Cr₄Co₂Se₉(111) (C2/c) was studied in ML-r2SCAN meta-GGA, where its γ_surf equals 0.66 J/m^2.
Within ML-r2SCAN meta-GGA, a TaSi₂/InGaP₂ (110) stack is found to have an interfacial energy γ of 1.47 J/m^2.